ML estimates for known or invented materials (not calculations).

Task: estimate the ML-DFT (r2SCAN) result for FeSnGe (space group P213, No. 198).
Answer: formation energy with SOC 0.16 eV per atom

Task: estimate the ML-DFT (r2SCAN) result for Ni2NbSn (space group P63/mmc).
Answer: reflectance trough wavelength 563 nm

Task: estimate the ML-r2SCAN+rVV10 result for Sr3AlP3 (space group Cmce, No. 64).
Answer: max. phonon frequency 431 cm⁻¹

Q: What does ML-r2SCAN+rVV10 give for Sr2Ru (space group C2/m, No. 12)?
A: The interband ε2 at 1 eV is 19.6.